formula; method; remark; energy of formation per atom [eV/atom]
a-Mg0.47Si0.39Ta0.14O1.33N0.18; ML-r²SCAN; a learned potential made the glass; -2.69
a-Ge0.65La0.24Sc0.11O1.13N0.46; ML-r²SCAN; a learned potential made the glass; -2.14
a-SiO2–La2O3–Al2O3 (93.6 mol% SiO2, 5.3 mol% La2O3, 1.1 mol% Al2O3); ML-r²SCAN; a learned potential made the glass; -3.00
a-SiO2–TiO2–MgO (85 mol% SiO2, 11 mol% TiO2, 4 mol% MgO); ML-r²SCAN; a learned potential made the glass; -2.94
a-(Al2O3)0.271(SiO2)0.496(Ta2O5)0.128(Sc2O3)0.105; ML-r²SCAN; a learned potential made the glass; -3.09
a-Si26Se74 (at.%); ML-r2SCAN+D3; a learned potential made the glass; -0.30
amorphous Si53Sc47 oxynitride with 12% N; ML-r²SCAN; a learned potential made the glass; -3.01
a-(La2O3)0.373(Al2O3)0.214(SiO2)0.413; ML-r²SCAN; a learned potential made the glass; -3.40
a-(SiO2)0.75(La2O3)0.119(Ta2O5)0.113(Al2O3)0.019; ML-r²SCAN; a learned potential made the glass; -3.08
a-Si5As25Se70 (at.%); ML-r2SCAN+D3; a learned potential made the glass; -0.06
amorphous Se63Al37 oxynitride with 17% N; ML-r²SCAN; a learned potential made the glass; -1.88
a-(SrO)0.844(Ga2O3)0.156; ML-r²SCAN; a learned potential made the glass; -2.74